formula & space group & case & functional & E_f (close antisite pair) [eV] \\
\hline
tetragonal Co₈PPt₆W & P4/nmm, tetragonal & pair of P_W and W_P antisite defects, charge: 0 & ML-r²SCAN & 0.52 \\
SrP5 & Pnma & Sr and P on each other's sites, charge: 0 & ML-r2SCAN+rVV10 & 3.10 \\
orthorhombic K₂Ca₇ & Cmcm, orthorhombic & pair of Ca_K and K_Ca antisite defects, charge: 0 & ML-r²SCAN & 0.00 \\
tetragonal Sr₂Ho₃Ti₅Co₂Si₃ & P4/nmm, tetragonal & pair of Ho_Ti and Ti_Ho antisite defects, charge: 0 & ML-r²SCAN & 1.03 \\
monoclinic ordered Cd₀.₁₂₅Zn₀.₈₇₅P₂ & C2, monoclinic & pair of Zn_Cd and Cd_Zn antisite defects, charge: 0 & ML-r2SCAN+rVV10 & 0.00 \\
cubic Co₂₀Pd₃B₆ & Fm3̄m, cubic & pair of Pd_Co and Co_Pd antisite defects, charge: 0 & ML-r²SCAN & 0.09 \\
InSb & F-43m & In and Sb on each other's sites, charge: 0 & ML-r2SCAN+rVV10 & 1.83 \\
Dy2Pt2Pb & P4/mbm & Pb and Pt on each other's sites, charge: 0 & ML-r²SCAN & 1.79 \\
orthorhombic SnPdIn₄ & Cmcm, orthorhombic & pair of In_Pd and Pd_In antisite defects, charge: 0 & ML-r²SCAN & 1.08 \\
orthorhombic Mg₃P₂O₈ & Cmce, orthorhombic & pair of Mg_P and P_Mg antisite defects, charge: 0 & ML-r²SCAN & 5.71 \\
CdSiO3 & Pm-3m & Cd and Si on each other's sites, charge: 0 & ML-r²SCAN & 4.22 \\
Gd2CuMnSe5 & Cmc21 & Cu and Mn on each other's sites, charge: 0 & ML-r²SCAN & 0.38 \\
MgGe2O5 & C2/c & Mg and Ge on each other's sites, charge: 0 & ML-r²SCAN & 1.43 \\
monoclinic ZnTiO₃ & C2/c, monoclinic & pair of Ti_Zn and Zn_Ti antisite defects, charge: 0 & ML-r²SCAN & 0.76 \\
cubic CrIr₇ & Fm3̄m, cubic & pair of Cr_Ir and Ir_Cr antisite defects, charge: 0 & ML-r²SCAN & 0.34 \\
tetragonal ScNiPd & P4/nmm, tetragonal & pair of Ni_Pd and Pd_Ni antisite defects, charge: 0 & ML-r²SCAN & 0.14 \\
monoclinic Na₄CdSi₂Se₆ & C2, monoclinic & pair of Na_Cd and Cd_Na antisite defects, charge: 0 & ML-r2SCAN+rVV10 & 0.30 \\
NiPdIn & P-62m & In and Pd on each other's sites, charge: 0 & ML-r²SCAN & 0.83 \\
LaZnTi & P-62m & Ti and Zn on each other's sites, charge: 0 & ML-r²SCAN & 0.61 \\
Mg3Se2S & Cc & Se and Mg on each other's sites, charge: 0 & ML-r2SCAN+rVV10 & 5.89 \\
orthorhombic Sr₃Sc₃B₄Pd₁₀ & Pmc2₁, orthorhombic & pair of Pd_Sc and Sc_Pd antisite defects, charge: 0 & ML-r²SCAN & 1.60 \\
triclinic C₅H₄N₂O₃S₂ & P1̄, triclinic & pair of S_O and O_S antisite defects, charge: 0 & ML-r2SCAN+rVV10 & 0.80 \\
orthorhombic TaRh₃ & Pmmn, orthorhombic & pair of Rh_Ta and Ta_Rh antisite defects, charge: 0 & ML-r²SCAN & 2.17 \\
pyrochlore La₂Sn₂O₇ & - & pair of La_Sn and Sn_La antisite defects, charge: 0 & ML-r²SCAN & 3.28 \\